# Approximate values from a learned model

ML-DFT (r2SCAN) gives ScB12 on AlGaN2(10-10) an areal energy density of the interface of 1.75 J/m^2.

ML-DFT (r2SCAN) gives AlGaAs₂(001) with a Ti₃Pt₅ overlayer an areal energy density of the interface of 0.91 J/m^2.

ML-DFT (r2SCAN) gives MoIr3 on AlGaN2(10-10) an areal energy density of the interface of 2.58 J/m^2.

ML-DFT (r2SCAN) gives α-Ga₂O₃(0001) with a PdIn overlayer an areal energy density of the interface of 1.31 J/m^2.

ML-DFT (r2SCAN) gives Si(001) with a MgAg overlayer, with segregated Ga an areal energy density of the interface of 0.82 J/m^2.

ML-DFT (r2SCAN) gives SiGe(110) with an Y₃Si₅ overlayer an areal energy density of the interface of 0.62 J/m^2.

ML-DFT (r2SCAN) gives O-terminated diamond(110) with a EuSi₂ overlayer an areal energy density of the interface of -3.32 J/m^2.

ML-DFT (r2SCAN) predicts that c-BN(110) with a ScPt₃ overlayer has an areal energy density of the interface of 3.53 J/m^2.

ML-DFT (r2SCAN) predicts that 3C-SiC(110) with a GdB₆ overlayer has an areal energy density of the interface of 2.48 J/m^2.

ML-DFT (r2SCAN) predicts that TaRu on In2AsP(001) has an areal energy density of the interface of 0.36 J/m^2.

ML-DFT (r2SCAN) predicts that In₂AsP(110) with a LaH₂ overlayer has an areal energy density of the interface of -0.87 J/m^2.

ML-DFT (r2SCAN) predicts that Co on InGaAs2(110) has an areal energy density of the interface of 1.76 J/m^2.